Machine-learning estimates, not calculations

estimated DFT-HSE06 run on beta-Ga2O3, defect pair of tellurium incorporated on the oxygen sublattice and a gallium monovacancy finished: binding energy (positive if bound) for EF at the CBM = 1.42 eV